Output of a DFT surrogate for real and hypothetical materials:

Compound, Symmetry, Method, Result
DyMnCo4, P63mc, ML-r²SCAN, C44 40 GPa
TaZn3Ni4Rh2W6, No. 119, ML-r²SCAN, fraction of daylight transmitted by a 10-nm-thick film 14 %